(SiO2)0.577(SrO)0.392(Al2O3)0.031 glass by an ML model of a learned potential -> density 3.25 g/cm³
(GeO2)0.826(Sc2O3)0.087(MgO)0.087 glass by an ML model of a learned potential -> density 3.49 g/cm³
SiSrAlON glass (22.1 at.% Si, 12.3 at.% Sr, 6.5 at.% Al, 44.9 at.% O and 14.2 at.% N) by an ML model of a learned potential -> density 3.28 g/cm³
amorphous Y48Si39Ta13 oxynitride with 18% N by an ML model of a learned potential -> density 4.79 g/cm³
amorphous As26Ge9S65 by an ML model of a learned potential -> density 2.73 g/cm³
Sr0.55Si0.45O0.725N0.483 glass by an ML model of a learned potential -> density 3.86 g/cm³
As22Sb21Te51Se6 glass (at.%) by an ML model of a learned potential -> density 5.66 g/cm³
amorphous Si59Mg33Ta8 oxynitride with 19% N by an ML model of a learned potential -> density 3.19 g/cm³